Br2 Mg1 (No. 164), (101̄0) surface, from the bulk band edges / ML-r2SCAN+rVV10 / valence band maximum below the vacuum level 7.94 eV
HfSe₂(0001) covered by Cu(110) / ML-r2SCAN+rVV10 with HSE06 band edges (remark: this method failed a lab check) / barrier height Φ_Bn 0.15 eV
crystalline HfMoC₂/HfSiO₄ interface / ML-r²SCAN (remark: a learned potential made the glass; this method failed a lab check) / effective gate work function φ_m,eff 4.36 eV
Fe4 Ga4 Y3 (No. 194) / ML-r²SCAN / bulk modulus 92 GPa
I4/mmm XeF2(101) on Ibam Ba2ZnAs2(110) / ML-r2SCAN+rVV10 with HSE06 band edges / barrier height for holes going from the film to the substrate -2.76 eV
P63/mmc Sr(0001) on Pna21 MgSiN2(100), fit 2 / ML-r2SCAN+rVV10 with HSE06 band edges (remark: this method failed a lab check) / barrier height Φ_Bn 2.78 eV
Rh3 Ru4 (No. 166), (0001) surface / ML-r²SCAN / E_vac − E_F 5.02 eV
Na2LiAlF6 (P21/c) / ML-r²SCAN (remark: without LO-TO splitting) / highest Γ-point phonon frequency 641 cm-1